Estimates, from a fitted model

Columns: ML-estimated volume per atom [Å³]; ML-estimated Debye temperature [kelvins]; ML-estimated Young's modulus [GPa]; ML-estimated bulk modulus B [GPa]
H12PdN7 (C2/m), 8.4 337 26.2 17.1
CoMgIn, 17.5 294 101 79
ZrMnC2ClO13, 16.4 301 34.6 23.8
Rb5O3, 25 167 24.9 26.8
ZrTiCaO5, 12.8 554 180 129
KCl0.92Cd0.08O3, 16.9 247 22.9 18.4
Cs12Sn8BaO4 (P21/c, no. 14), 39 122 19.4 15.9
Ce3NbCl3O6, 15.9 350 127 105